Estimates, from a fitted model

For each compound: ML-estimated band gap [eV]; ML-estimated Debye characteristic temperature [K]; ML-estimated formation enthalpy [eV/atom]
Cu0.11Ag0.89AlTe2 is 2.21 190 -0.43
KLi2VO4 is 3.85 421 -2.46
CaLa1.96Nd0.04O4 is 5.18 394 -3.58
Sr4ScMoS0.32O7.68 is 1.08 433 -3.08
ZnAg2SnTe4 is 0.78 172 -0.25
Nd2O11Re4 is 0.43 387 -2.33
Al0.9In0.1As0.4Sb0.6 [#216] is 1.57 307 -0.36
Cs2I3K is 5.76 116 -1.76
CoCuFS is 1.68 301 -1.04
K0.99Cs0.01TaO3 is 3.50 505 -2.93
As2NaS6Sb is 1.96 203 -0.39
OsP1.9Si0.1 is 1.11 493 -0.54
BrSbTe [#12] is 1.38 146 -0.33
Y4Te12Ge10Sb6O17 is 1.21 211 -1.38
EuLa2Te4 [Pnma] is 0.97 179 -1.83
Sr2Sb0.3Se0.7 is 0.94 213 -1.37
Sr0.7Mn0.3As is 0.56 238 -0.96
Ca4In6S13 is 2.69 263 -1.34
Sn0.7SePb0.3 is 0.28 196 -0.45
NaSm(SeO3)2 is 4.74 309 -1.97
Mn0.4Ca0.6CoSb is 0.17 272 -0.49
Cu3EuFe4Se12 is 0.05 238 -0.52
Zn0.6Cd0.4In2Se4 is 1.75 200 -0.69
CoLi2S8Si3 [#227] is 2.36 350 -0.96